Estimates, from a fitted model

Columns: ML-estimated forbidden gap [eV]; ML-estimated mean atomic volume [Å³]; ML-estimated bulk modulus [GPa]; ML-estimated Young's modulus [GPa]
Li0.1Ca0.1Mn0.9O2: 1.5 10.54 133 164
BaLi2Ge0.95Si0.05S4: 3.6 22.1 42.6 55
RbZnSbS3 (space group P21/c, no. 14): 2.4 27.0 21.4 32.1
F2O9Pb2Sn4: 3.4 13.40 127 142
Ge0.85Sn0.15SbS3: 1.8 24.7 22.8 34.6
Sr2FeCl0.98Br0.02O3: 2.2 15.79 85 99
KHfCuSe3: 1.1 23.9 37.9 53
K6Ta2.8Nb1.2S22: 1.9 25.3 19.2 26.8
Bi0.9Dy0.1VO4: 2.7 13.81 80 91
RbLaGeS4: 3.4 27.2 24.0 34.1
Cu2BaNb2Se11: 1.2 25.3 30.6 41.8
Mg0.92Ga1.95In0.05O4: 5.2 10.29 182 231
RbZn3O4: 3.2 13.89 99 96
NiS1.4Se0.6O6F2: 4.1 12.82 32.3 51
CaCoSF: 1.2 15.23 78 106
Zn2SnSiP4: 1.9 20.8 81 120